Neural-network predictions for real and hypothetical materials (not simulated directly)

ML-r²SCAN+rVV10 run on Rb4La3AcSe8 (space group R-3m) finished: highest longitudinal-optic mode frequency at the Brillouin zone centre = 191 cm-1
ML-r2SCAN run on Ir12 La4 Ni25 (space group P-62m, hexagonal) finished: elastic constant C13 = 129 GPa